Estimated by a model fitted to DFT

ML-HSE06 predicts that Ca on Al's site next to Sn on Al's site in theta-Al2O3 has a binding energy at E_F = mid-gap of 0.57 eV. estimated HSE06 gives an extra, interstitial K atom beside a Ba_Hf substitution in baddeleyite-type HfO2 a binding energy (attraction positive) for Ba_Hf(0) + K_i(+1) → Ba_Hf–K_i(+1) of 0.43 eV.